None of the values below was calculated or measured; each is a machine-learned estimate of what the named method would yield. Some random noise has been added.

The predicted interfacial segregation energy for a single Te atom replacing Ge placed at the Lu₃Si₅-on-Ge(110) interface (remark: an idealized interface), using estimated r2SCAN, is -2.5 eV.
Density functional theory with estimated r2SCAN puts the interfacial segregation energy for a single Mn interstitial at the interface of Ge(111) with an overlayer of Pt₃Si (remark: an idealized interface) at about -3.2 eV.
Going by estimated r2SCAN, the segregation energy per atom (most stable interface position minus a position inside the semiconductor) for one Mo atom in an interstitial position located at the Si(110)/VN boundary (remark: an idealized interface) should be -0.7 eV.
Our estimated r2SCAN estimate of the segregation energy (minimum dopant energy over interface sites minus its energy within the semiconductor) for an extra W atom between lattice sites at the Ge(100) face beneath a layer of Ca₅Si₃ (remark: an idealized interface) is -2.5 eV.
Result for Mg at a site normally held by Si at the interface of Si(110) with an overlayer of NiSi₂ (remark: an idealized interface), estimated r2SCAN level, interface segregation energy (referenced to the dopant inside the semiconductor, negative if the best interface site attracts it): about -3.18 eV.
Using estimated r2SCAN, we find that the segregation energy (minimum dopant energy over interface sites minus its energy within the semiconductor) for a single Sb atom replacing Si at the Si(100) face beneath a layer of YCu₅ (remark: an idealized interface) is -0.7 eV.
At the estimated r2SCAN level, the interfacial segregation energy (energy at the preferred interface site, taking the semiconductor interior as zero) for the Li interstitial at the interface of Ge(111) with an overlayer of CoSi (remark: an idealized interface) is -0.5 eV.
In the case of P on a host lattice site in the interfacial region of Au₃Zn (relaxed from COD 1510522)/Si(111) (remark: an idealized interface), the energy of segregation (dopant at the optimal interface site minus dopant in the semiconductor) from estimated r2SCAN is -0.8 eV.
The estimated r2SCAN data give the segregation energy for substitutional Bi placed at the Sb-on-Si(100) interface (remark: an idealized interface) as -0.80 eV.
